Estimates for ideal, clean interfaces

Pm3̄m ScPt (111) on top of P6/mmm SrPd₅ (112̄1)
functional: surrogate r²SCAN+rVV10
W_sep: 3.07 J/m^2

Im3̄m W (100) on top of P6₃/mmc Hf (101̄0)
functional: surrogate r²SCAN+rVV10
W_sep: 5.6 J/m^2

P-3m1 HfTe2(0001) on Fm-3m TiC(100)
functional: surrogate r²SCAN+rVV10
W_sep: 0.45 J/m^2

P63mc InN(11-20) on F-43m InAs(110)
functional: surrogate r²SCAN+rVV10
W_sep: 1.32 J/m^2

P6/mmm YB₂ (101̄0) on top of P4₂/mnm IrO₂ (110)
functional: surrogate r²SCAN+rVV10
W_sep: 5.04 J/m^2

Os(0001) on NiSi2(110) (fluorite structure)
functional: surrogate r²SCAN+rVV10
remark: this method has passed no lab check, and failed one on pairs that react
W_sep: 4.23 J/m^2

P4/mmm TiAlN₂ (001) [rock salt (100)] on top of Pnma LaYO₃ (001)
functional: surrogate r²SCAN+rVV10
remark: this method failed a lab check: work of separation
W_sep: 2.04 J/m^2

Pbam Ru₅Si₃ (110) on top of P3̄m1 Ge₂As₂Te₅ (0001)
functional: surrogate r²SCAN+rVV10
remark: this method failed a lab check: work of separation
W_sep: 2.07 J/m^2